# Learned estimates of DFT results (not calculations)

Calculations on iridium(001) deposited on magnesium tungstate (−111) (wolframite structure) with ML-r2SCAN+rVV10 with HSE06 band edges yield an n-type Schottky barrier of 1.35 eV.
Calculations on Pd(001) on BN(0001) (layered boron nitride structure) with ML-r2SCAN+rVV10 with HSE06 band edges yield an n-type Schottky barrier of 3.24 eV.
Calculations on CuAu(101) on BaO(001) (rock salt structure) with ML-r2SCAN+rVV10 with HSE06 band edges yield an n-type Schottky barrier of 1.97 eV.
With ML-r2SCAN+rVV10 with HSE06 band edges, we obtain for Rh(001) on InTaO4(010) (wolframite structure) an n-type Schottky barrier of 2.00 eV.
With ML-r2SCAN+rVV10 with HSE06 band edges, we obtain for iridium(111) deposited on disilicon dinitride oxide (110) (sinoite structure) an n-type Schottky barrier of 4.56 eV.
With ML-r2SCAN+rVV10 with HSE06 band edges, we obtain for Fe(110) on SrF2(110) (fluorite structure) an n-type Schottky barrier of 3.24 eV.
Calculations on antimony(0001) deposited on yttrium orthosilicate (−111) (X2 oxyorthosilicate structure) with ML-r2SCAN+rVV10 with HSE06 band edges yield an n-type Schottky barrier of 3.48 eV.
With ML-r2SCAN+rVV10 with HSE06 band edges, we obtain for Cu3Au(111) deposited on calcium fluoride (110) (fluorite structure) an n-type Schottky barrier of 4.62 eV.